1. Au<sub>6</sub>MgSc<sub>2</sub> (C2/m): ML-DFT-r2SCAN formation enthalpy -0.7 eV per atom
2. KZnF<sub>3</sub>(100) [Pm-3m]/Si(100) [Fd-3m] heterojunction, fit 3: ML-r²SCAN+rVV10 with HSE06 band edges ΔE<sub>v</sub> (KZnF<sub>3</sub> relative to Si) -4.0 eV
3. NaSe<sub>8</sub>Zr<sub>4</sub> (R-3m): ML-DFT-r2SCAN (remark: without LO-TO splitting) highest phonon wavenumber at q = 0 (without LO–TO splitting) 251 cm^-1
4. Ac<sub>4</sub>ClO<sub>8</sub>SbSi<sub>2</sub> (P2<sub>1</sub>/m), Ac–Cl exchange defect, charge: 0: ML-r²SCAN+rVV10 antisite pair formation energy (nearby sites) 6.2 eV